Machine-learning estimates, not calculations

ML-r²SCAN+rVV10 predicts that the MAX-phase Ti2AlN(0001)/triclinic Bi4O7(010) interface (remark: this method failed a lab check: work of separation) has a W_sep of 3.8 J/m^2.
ML-r²SCAN+rVV10 predicts that P213 CoSi(100) on Pnma TiB(001) has a W_sep of 3.93 J/m^2.
ML-r²SCAN+rVV10 predicts that Hf-ended strontium hafnate (010) covered by vanadium(110) (remark: this method failed a lab check: a work of adhesion's change between two substrates) has a W_sep of 2.02 J/m^2.
ML-r²SCAN+rVV10 gives the cubic cadmium selenide (110)/zircon-type hafnium silicate (100) interface a W_sep of 0.74 J/m^2.
ML-r²SCAN+rVV10 gives zinc metatitanate (10−14) covered by osmium(0001) (remark: this method failed a lab check: a work of adhesion's change between two substrates) a W_sep of 1.78 J/m^2.
ML-r²SCAN+rVV10 gives Rh(111) on VN(110) (rock salt structure) (remark: this method has passed no lab check, and failed one on pairs that react) a W_sep of 4.14 J/m^2.
ML-r²SCAN+rVV10 predicts that the cubic sodium chloride (110)/orthorhombic strontium stannate (001) interface has a W_sep of 0.98 J/m^2.
ML-r²SCAN+rVV10 gives the monoclinic Ni3Sn4(20-1)/fluorite-type PtIn2(111) interface a W_sep of 1.61 J/m^2.
ML-r²SCAN+rVV10 predicts that the tetragonal dititanium nitride (210)/hexagonal zirconium(10-11) interface has a W_sep of 3.73 J/m^2.
ML-r²SCAN+rVV10 predicts that thorium dioxide (111) covered by titanium(0001) (remark: this method failed a lab check: a work of adhesion's change between two substrates) has a W_sep of 1.86 J/m^2.
ML-r²SCAN+rVV10 predicts that the cubic vanadium nitride (100)/hexagonal chromium antimonide (0001) interface has a W_sep of 2.2 J/m^2.
ML-r²SCAN+rVV10 gives the orthorhombic FeAl3Si2(001)/cubic nickel monoaluminide (110) interface a W_sep of 2.67 J/m^2.
ML-r²SCAN+rVV10 predicts that the rock-salt indium monotelluride (100)/hexagonal titanium monoselenide (10-10) interface has a W_sep of 0.76 J/m^2.
ML-r²SCAN+rVV10 gives Fd-3m TiW(110) [bcc (110)] on Fm-3m Ag(111) a W_sep of 2.89 J/m^2.
ML-r²SCAN+rVV10 predicts that the trigonal hafnium ditelluride (0001)/monoclinic Ni3Sn4(100) interface has a W_sep of 1.09 J/m^2.
ML-r²SCAN+rVV10 gives the cubic zirconia(111)/tetragonal copper gallium sulfide (110) interface a W_sep of 0.91 J/m^2.